Ga4Hf2SrCl2F20 in P-3m1, No. 164 / ML-r2SCAN and r2SCAN+rVV10 / electronic dielectric constant 2.28
ZnH25C31N11 in C2/c, No. 15 / ML-HSE06 / electronic dielectric constant 2.67
TaAlAgGdO6 in F-43m, No. 216 / ML-r2SCAN / ε_elec from r2SCAN 4.90
Al2InAs3 in P212121, No. 19 / ML-r2SCAN / ε_elec from r2SCAN 9.5
ZnCl2O6 in P21, No. 4 / ML-r2SCAN / electronic dielectric constant 2.75
pyrochlore Ru2Tm2O7 / ML-HSE06, on the structure from r2SCAN+U / electronic dielectric constant 5.66
Y2Mn2O7 in P-1, No. 2 / ML-HSE06 / electronic dielectric constant 5.42
Ga2AlNa9Se9 in P21/c, No. 14 / ML-r2SCAN / ε_elec from r2SCAN 4.26
ZnSi3TePtO12 in P-1, No. 2 / ML-r2SCAN / ε_elec from r2SCAN 3.43
TiLi2S3 in C2/c, No. 15 / ML-HSE06 / electronic dielectric constant 8.01
HfCaN2 in P4/nmm, No. 129 / ML-r2SCAN / ε_elec from r2SCAN 6.17
HeB12 in R-3m, No. 166 / ML-r2SCAN / ε_elec from r2SCAN 7.90
V2MnK2BaO8 in P-3, No. 147 / ML-HSE06 / electronic dielectric constant 3.42
Ti3YSi3N9 in Pnnm, No. 58 / ML-HSE06 / electronic dielectric constant 6.98
Bi3(TeS6)(BS3) in P63 / ML-r2SCAN / electronic dielectric constant 9.1
RhLuF7 in P21, No. 4 / ML-r2SCAN / ε_elec from r2SCAN 3.27
Mg2B24C in P-4n2, No. 118 / ML-r2SCAN / electronic dielectric constant 7.68
W2KRb3O8 in P-3m1, No. 164 / ML-HSE06 / electronic dielectric constant 2.53
NbSr3NaO6 in R-3c, No. 167 / ML-HSE06 / electronic dielectric constant 3.58
NaZnGaS3 in I-42d / ML-r2SCAN / ε_elec from r2SCAN 4.60
ZnK2SrF8 in P-1, No. 2 / ML-HSE06 / electronic dielectric constant 2.41
ZnMg18Te5S14 in P1, No. 1 / ML-HSE06 / electronic dielectric constant 4.28
NbInSr2O6 in I4/m, No. 87 / ML-HSE06 / electronic dielectric constant 4.06
Al2Co2O5 in P-1, No. 2 / ML-HSE06 / electronic dielectric constant 3.60
Mn4Ti3HfRa4Ba12O32 in P21, No. 4 / ML-r2SCAN+U and HSE06 / electronic dielectric constant 4.30
Ga3InSb4S4 in P1, No. 1 / ML-HSE06 / electronic dielectric constant 9.0
Cs2Te2 in Pbam, No. 55 / ML-HSEsol / electronic dielectric constant 4.92
Ta2Ba5O10 in P1, No. 1 / ML-r2SCAN and HSE06 / electronic dielectric constant 3.64
RbLuO2 in R-3m / ML-HSE06 / electronic dielectric constant 3.37
VAl2Te4 in R-3m, No. 166 / ML-r2SCAN / electronic dielectric constant 7.51
CuCrZnSr2F11 in P312, No. 149 / ML-r2SCAN+U and HSE06 / electronic dielectric constant 2.14
Fe4SrBaO8 in Imm2, No. 44 / ML-HSE06 / electronic dielectric constant 3.91